compound	theory	remark	valence band offset (Hg₀.₆₈₇₅Cd₀.₃₁₂₅S relative to Hg₀.₂₅Zn₀.₅Cd₀.₂₅Te) [eV]
interface of Hg₀.₆₈₇₅Cd₀.₃₁₂₅S with Hg₀.₂₅Zn₀.₅Cd₀.₂₅Te on a (001) InP substrate	ML-HSE06+SOC	this method failed a lab check	-1.1